Learned estimates of DFT results (not simulated directly):

Task: estimate the ML-r2SCAN result for SrLaGaSiTe2 in R-3m, no. 166.
Answer: shear modulus 13 GPa

Q: What does ML-PBEsol give for Y4Nb4CdHgTe14 in C2/m, no. 12?
A: The shear modulus is 15 GPa.

Q: What does ML-r2SCAN give for CsZnAlF6 in C2/c, no. 15?
A: The shear modulus is 18 GPa.

Q: What does ML-r2SCAN+rVV10 give for Na2Sr6As6PtRh15 in I-4m2, no. 119?
A: The shear modulus is 47 GPa.

Task: estimate the ML-r2SCAN+rVV10 result for Na7CaSi8O7N9 in P1, no. 1.
Answer: shear modulus 68 GPa

Task: estimate the ML-r2SCAN+D4 result for TeNAs in P212121, no. 19.
Answer: shear modulus 9 GPa

Task: estimate the ML-r2SCAN result for Ac4LaGd3Nb8O32 in I-4, no. 82.
Answer: shear modulus 47 GPa

Q: What does ML-r2SCAN+U+rVV10 give for Mn6NbW2SbO17 in R3?
A: The shear modulus is 63 GPa.